ML estimates for real and hypothetical materials (not first-principles results)

tetragonal Fr2PdCl5 [I4mm] was studied in ML-r2SCAN+U+rVV10, where its hole mass equals 0.66 m_e. half-Heusler YAuPb was studied in ML-DFT-r2SCAN, where its bulk modulus equals 80 GPa. Within ML-DFT-r2SCAN, the (101) surface of Nb11Sn8 [Pnma] is found to have a work function of 4.33 eV. Within ML-revTPSS, Ti4In2WC6 [R-3m] is found to have an estimated band gap of 0.00 eV. amorphous Al54Si34Y12 oxide was studied in ML-r2SCAN+rVV10 (remark: a learned potential made the glass), where its density equals 3.11 g/cm³. Within ML-r2SCAN+rVV10, monoclinic YAlPo3 [Pm] (at T = 300 K) is found to have an isotopically pure lattice thermal conductivity of 1.63 W/(m K). the CoSi2(111)/Nb(110) interface was studied in ML-r2SCAN+rVV10 (remark: this method failed a lab check), where its work of separation equals 4.37 J/m². Within ML-DFT-r2SCAN, orthorhombic BaPd3O6 [Cmmm] is found to have an estimated band gap of 0.00 eV. Within an ML model of the study of a defect (r2SCAN+rVV10, against HSE06's band edges), interstitial Ag in Zn4Te3Se [P-43m] (remark: further charges may be stable) is found to have a defect's formation energy in mid-gap, under the growth that favours it of 1.41 eV. Within ML-DFT-HSE06, trigonal K4YNp3C8 [P3m1] is found to have an estimated band gap of 0.07 eV. In3V on amorphous ZrO2 was studied in ML-DFT-r2SCAN (remark: a learned potential made the glass), where its unrelaxed work of separation equals 0.70 J/m². a-Ta10Sb8S82 was studied in ML-r2SCAN+rVV10 (remark: a learned potential made the glass), where its density equals 3.10 g/cm³. Within ML-r2SCAN+rVV10 with HSE06 band edges, the diamond-type C(110)/Nb(110) interface is found to have an electron barrier of 4.21 eV. Within ML-DFT-r2SCAN, a (111) slab of cubic Y2Ti3Mn4W3 [Fm-3m] is found to have a work function of 3.13 eV. Ni in Ru at 900 K was studied in ML-DFT-r2SCAN, where its free energy of segregation to grain boundaries equals -0.38 eV. Within ML-r2SCAN with HSE06 band edges, O-site C (C_O) in orthorhombic lithium phosphate [Pmn2_1] (remark: further charges may be stable) is found to have a transition level above valence band (+1/0) of 2.58 eV. bilayer HfSeS4 was studied in ML-r2SCAN+rVV10 (remark: this method failed a lab check), where its work of separation equals 0.264 J/m². Within ML-r2SCAN+rVV10, 1L-phosphorene in contact with Ru(0001) is found to have a unrelaxed work of separation of 3.80 J/m². Within ML-r2SCAN with HSE06 band edges, NbGa3 in contact with c-BN(001) (remark: this method failed a lab check) is found to have an electron barrier of 3.10 eV. monoclinic Co5Ni5N8 [C2/m] was studied in ML-DFT-r2SCAN, where its bulk modulus equals 225 GPa. Within ML-r2SCAN, averaged at 300 K, over all directions, NaBiO3 [R-3] is found to have a mean hole mass of 9.6 mₑ. cubic Na2TiI6 [Fm-3m] was studied in ML-r2SCAN+rVV10, where its hole mass equals 0.90 m_e. the BeO(10−10)/Mo(110) interface was studied in ML-r2SCAN+rVV10 with HSE06 band edges, where its electron barrier equals 5.09 eV. Within ML-DFT-r2SCAN, monoclinic Ta3Mo3C [P2_1/m] is found to have a mean linear thermal expansion at 300 K of 5.2 ppm/K. amorphous Hf56Nb41Zr3 oxide was studied in ML-DFT-r2SCAN (remark: a learned potential made the glass), where its static dielectric constant equals 20.4. Within ML-DFT-r2SCAN, tetragonal Fe3Ir2Ga [P4/mmm] is found to have a shear modulus of 90 GPa. Within ML-r2SCAN+rVV10, Ba(110) on LiYF4(101) (scheelite structure) (remark: this method failed a lab check) is found to have a work of separation of 0.53 J/m². monoclinic ordered Al4CdAs4Se0.25S0.75 [C2] was studied in ML-DFT-HSE06, where its estimated band gap equals 2.31 eV. Within ML-r2SCAN+rVV10, a (001) slab of monoclinic vanadium ditelluride [C2/m] is found to have a work function of 5.15 eV. monoclinic C10H14IN3O2 [Cc] was studied in ML-r2SCAN+rVV10, where its mean electron effective mass equals 7.7 electron masses. Y4PdP3 [Im-3m] was studied in ML-DFT-r2SCAN, where its bulk modulus equals 92 GPa. Within ML-r2SCAN+rVV10, the bcc Li(100)/defect chalcopyrite ZnIn2Te4(001) interface, lattice match 2 (remark: this method failed a lab check) is found to have a work of separation of 1.68 J/m².